Machine-learning estimates, not calculations

Task: estimate the surrogate DFT-r2SCAN result for Bi migration by the vacancy mechanism in SiC [F-43m] (3C, on Si's site, paired with a vacancy of Si, charge -2).
Answer: migration barrier 3.74 eV